Estimates for ideal, clean interfaces

{"compound": "orthorhombic Nb₂C(100) on W(100) [Pm3̄n]", "method": "estimated r2SCAN+rVV10", "work of separation [J/m²]": 5.8}
{"compound": "trigonal HfTe₂(0001) on tetragonal TeO₂(100)", "method": "estimated r2SCAN+rVV10", "remark": "this method failed a lab check: work of separation", "work of separation [J/m²]": 0.2}
{"compound": "tetragonal Fe₂B(001) on monoclinic InNbO₄(010)", "method": "estimated r2SCAN+rVV10", "remark": "this method failed a lab check: work of separation", "work of separation [J/m²]": 1.8}
{"compound": "W(100) [Im3̄m] on orthorhombic BaAg₂(011)", "method": "estimated r2SCAN+rVV10", "work of separation [J/m²]": 2.3}
{"compound": "cubic ZrCoBi(100) on tetragonal Ba₂ZrO₄(001)", "method": "estimated r2SCAN+rVV10", "work of separation [J/m²]": 1.4}
{"compound": "orthorhombic ZrTe₅(010) on rhombohedral Sb₂TeSe₂(0001)", "method": "estimated r2SCAN+rVV10", "remark": "this method failed a lab check: work of separation", "work of separation [J/m²]": 0.2}
{"compound": "tetragonal W₅Si₃(100) on cubic MgPd(100)", "method": "estimated r2SCAN+rVV10", "work of separation [J/m²]": 2.9}
{"compound": "cubic LuPd(100) on trigonal BaSb₂O₆(101̄2)", "method": "estimated r2SCAN+rVV10", "remark": "this method failed a lab check: work of separation", "work of separation [J/m²]": 3.8}
{"compound": "Im-3m Fe(110) on F-43m TiNiSn(110)", "method": "estimated r2SCAN+rVV10", "remark": "this method failed a lab check: work of separation", "work of separation [J/m²]": 4.4}
{"compound": "tetragonal YSi₂(001) on tetragonal Pa(110)", "method": "estimated r2SCAN+rVV10", "work of separation [J/m²]": 3}
{"compound": "I4/mmm NbGa3(001) on Fm-3m NaCl(100)", "method": "estimated r2SCAN+rVV10", "remark": "this method failed a lab check: work of separation", "work of separation [J/m²]": 0.8}
{"compound": "orthorhombic ZrTe₅(010) on hexagonal Re(0001)", "method": "estimated r2SCAN+rVV10", "work of separation [J/m²]": 1.4}
{"compound": "orthorhombic CaTi₂O₄(001) on orthorhombic AuSn₄(010)", "method": "estimated r2SCAN+rVV10", "work of separation [J/m²]": 1.3}
{"compound": "cubic RuAl(111) on orthorhombic Ba₂ZnBi₂(110)", "method": "estimated r2SCAN+rVV10", "remark": "this method failed a lab check: work of separation", "work of separation [J/m²]": 2.2}
{"compound": "C2/c SnNb2O6(100) on C2/m Ca3V2O8(100)", "method": "estimated r2SCAN+rVV10", "work of separation [J/m²]": 0.4}
{"compound": "monoclinic Pd₇Se₂(001) on cubic HfRu(110)", "method": "estimated r2SCAN+rVV10", "work of separation [J/m²]": 3.7}